Rough figures, taken from calculations and perturbed at random.

Using approximate r2SCAN (Ansatz, unrelaxed), we find that the change in electron Schottky barrier height for the Sn-on-Si substitution with 7 Ti and 3 Si neighbours in the film of the a-Ti0.50Si0.50-on-Si contact (site 4, sample 3) is -0.09 eV.
The approximate hybrid DFT (HSE06) data give the metastable charge-state transition level (6-/7-) under the CBM for a nearest-neighbor Vac_Al–C_Al pair in α-aluminium oxide (remark: the host may rearrange around C_Al–v_Al(-7); C_Al–v_Al(-7) may not be converged) as 1.09 eV.
Our approximate DFT (r2SCAN) estimate of the charge-state transition level (3-/4-) referenced to the VBM for a silicon vacancy defect next to vanadium on the silicon site in 4H-carborundum (remark: vanadium_Si–v_Si(-4) may not be converged; vanadium_Si–v_Si can rearrange into a lower defect) is 1.95 eV.
Estimated binding energy Eb (neutral defects, positive if bound) for a nearest-neighbor Vac_N–Zr_Al pair in wurtzite aluminium nitride (approximate hybrid DFT (HSE06)): about 2.23 eV.
